Values estimated by a neural network for possibly hypothetical materials (not first-principles results)

| formula | space group | theory | bulk modulus B [GPa] |
|---|---|---|---|
| TaMgO3 | Pbca | ML-r2SCAN+rVV10 | 187 |
| MoCuV2Al2O11 | P4mm | ML-r2SCAN+U | 234 |